Estimated by a model fitted to DFT

| crystal | case | method | result |
|---|---|---|---|
| monoclinic HfO2 | W substituting for Hf next to the Co interstitial | ML-estimated HSE06 | neutral-state association energy 0.44 eV |
| 3C-silicon carbide | Ti at the C position neighboring vanadium at the C position | ML-predicted hybrid DFT (HSE06) | binding energy for neutral pair from neutral constituents (> 0 is attractive) 0.4 eV |